CaPd2B (P6222, hexagonal), (20-21)-oriented surface by ML-PBEsol -> γ_surf 1.40 J/m2
Ba2CuSe3 (Pnma, orthorhombic), (111)-oriented surface by ML-r2SCAN -> γ_surf 0.41 J/m2
CSi2 (P63/mmc, hexagonal), (0001)-oriented surface by ML-r2SCAN -> γ_surf 1.94 J/m2
Au3Sn (Pm-3m), (211) surface by ML-PBEsol -> γ_surf 0.68 J/m2